Ca$_3$Y$_8$CdN$_2$ (calcium yttrium cadmium nitride) (space group Fd$\bar{3}$m, #227), (311) surface plane / ML-r2SCAN+rVV10 / γ$_{surf}$ 1.1 J/m²
1L-GeSe on an Ag(111) electrode / ML-r2SCAN+rVV10 / unrelaxed W$_{sep}$ 0.9 J/m²
Os(0001) coating on WO$_3$(010) (monoclinic tungsten trioxide structure) / ML-r2SCAN+rVV10 with HSE06 band edges / n-type barrier height 0.0 eV
Mo$_2$B/InP(001) / ML-r²SCAN / interfacial energy per unit area (γ$_{int}$) 1.0 J/m²
Ti5Si3 on GaN(0001) / ML-r²SCAN / interfacial energy per unit area (γ$_{int}$) 0.4 J/m²
MnTi$_2$Br$_6$ (manganese titanium bromide) (space group C2/m, #12) / ML-HSE / predicted band gap E$_g$ 2.5 eV
Ta2NbAg3Pd3O12 (space group Pm) / ML-PBEsol+U (remark: without LO-TO splitting) / highest optical phonon frequency at Γ 821 cm-1
RbCu$_2$TaTe$_4$ (rubidium copper tantalum telluride) (space group Ama2, #40) / ML-r²SCAN / static k value 10